SnGe2O6 [Pbcn] by ML-r2SCAN => estimated energy gap 2.48 eV
amorphous 94.7TeO2–5.3Li2O (mol%) by ML-r2SCAN+rVV10 (remark: a learned potential made the glass) => density ρ 5.47 g/cm3
Ni(111)/La2SiO5(100) stack by ML-r2SCAN+rVV10 with HSE06 band edges => φBn 2.82 eV
LaRh2(110)/K3AuO(110) by ML-r2SCAN+rVV10 (remark: this method failed a lab check) => work of separation W_sep 1.57 J/m^2
monolayer phosphorene on Ir(100) by ML-r2SCAN+rVV10 with HSE06 band edges (remark: this method failed a lab check) => φBn 0.28 eV
Eu3Pt7Y2 [I4/m] by ML-r2SCAN => bulk elastic modulus 110 GPa
Rh5AlGe(112) surface [P4/mmm] by ML-r2SCAN => surface energy γ 1.82 J/m^2
Ba3PdMg2(101) surface [Pnma] by ML-r2SCAN => surface energy γ 0.39 J/m^2
amorphous 37Ga2O3–51.9SnO2–11.1In2O3 (mol%) by ML-r2SCAN (remark: a learned potential made the glass) => static dielectric constant ε0 13.5
Mo2N(001)/GaAs(110) Schottky contact by ML-r2SCAN+rVV10 with HSE06 band edges (remark: this method failed a lab check) => φBn 0.84 eV
bilayer of PbBi2Te2S2 by ML-r2SCAN+rVV10 (remark: this method failed a lab check) => ideal work of separation 0.291 J/m^2
amorphous 68.4SiO2–28TiO2–3.6Al2O3 (mol%) by ML-r2SCAN (remark: a learned potential made the glass) => energy of formation -2.96 eV per atom